Hf(0001) on top of bixbyite-structured Y2O3(110) was studied in ML-r²SCAN+rVV10 with HSE06 band edges, where its Schottky barrier to the conduction band equals 1.30 eV.
Within ML-r²SCAN+rVV10 with HSE06 band edges, NiAl(110) on top of Sn-terminated orthorhombic perovskite-structured CaSnO3(010) is found to have a Schottky barrier to the conduction band of 1.05 eV.